Estimates for ideal, clean interfaces

Task: estimate the ML-r2SCAN+rVV10 result for orthorhombic HfSi (001)/cubic SiGe (110) (remark: this method failed a lab check: work of separation).
Answer: work of separation 2.1 J/m²

Q: What does ML-r2SCAN+rVV10 give for tetragonal Ga2AsP (100) [zincblende (110)]/trigonal SrZn2P2 (0001)?
A: The work of separation is 0.7 J/m².